Machine-learning estimates, not calculations

Q: What does ML-predicted r2SCAN+rVV10 give for a film of NbIr(101) on trigonal GeO₂(01-11) (remark: this method failed a lab check: work of separation)?
A: The ideal work of separation is 2.87 J/m^2.

Task: estimate the ML-predicted r2SCAN+rVV10 result for a film of Fe(110) on Co₂AlSi₂(0001).
Answer: ideal work of separation 4.01 J/m^2